Estimated by a model fitted to DFT

m-HfO2, Nb_Hf-P_Hf pair by ML-predicted HSE06 → binding energy (positive if they attract) (Nb_Hf(0) + P_Hf(+1) → Nb_Hf–P_Hf(+1)) 0.16 eV
wurtzite GaN, interstitial H with the Mn interstitial as its nearest neighbour by surrogate HSE06 → complex binding energy for total charge +3 -0.62 eV